Machine-learning estimates, not calculations

Calculations on Fm-3m Rh(111) on P42/nmc ZrO2(100) with ML-estimated r²SCAN+rVV10 (remark: this method failed a lab check: work of separation) yield a work of separation (WoS) of 1.56 J/m2. With ML-estimated r²SCAN+rVV10, we obtain for Au(111) on Si3N4(10−10) (α-silicon nitride structure) (remark: this method failed its lab check) an interfacial cleavage energy of 1.57 J/m2. With ML-estimated r²SCAN+rVV10, we obtain for cubic LaNi2(111) on top of bcc Nb(110) a work of separation (WoS) of 2.7 J/m2. Calculations on P63/mmc BaAgSb(0001) on R-3m Ba3P2O8(0001) with ML-estimated r²SCAN+rVV10 yield a work of separation (WoS) of 0.65 J/m2. With ML-estimated r²SCAN+rVV10, we obtain for cubic BeSe(110) on top of olivine-type Ca2GeO4(010) a work of separation (WoS) of 1.48 J/m2. Calculations on I4/mmm ZrH2(112) on I4/mmm Gd2BiO2(001) with ML-estimated r²SCAN+rVV10 yield a work of separation (WoS) of 1.65 J/m2. With ML-estimated r²SCAN+rVV10, we obtain for Fm-3m Ir2P(111) on P42/nmc Nb4O5(201) a work of separation (WoS) of 2.43 J/m2. With ML-estimated r²SCAN+rVV10, we obtain for CoAl(110) on top of SiO2(001) (α-cristobalite structure) (remark: this method failed a lab check: a work of adhesion's change between two substrates) an interfacial cleavage energy of 2.09 J/m2. Calculations on tetragonal KAlF4(001) on top of trigonal Cs2PtC2(11-20) with ML-estimated r²SCAN+rVV10 yield a work of separation (WoS) of 0.46 J/m2. With ML-estimated r²SCAN+rVV10, we obtain for tetragonal BaCu2O2(100) on top of hexagonal WSe2(0001) a work of separation (WoS) of 0.57 J/m2. With ML-estimated r²SCAN+rVV10, we obtain for orthorhombic BaCu2Se2(101) on top of hexagonal CdS(0001)A a work of separation (WoS) of 1.3 J/m2. Calculations on P42/mnm IrO2(101) on P-31m Ta2N(11-2-1) with ML-estimated r²SCAN+rVV10 yield a work of separation (WoS) of 4.87 J/m2.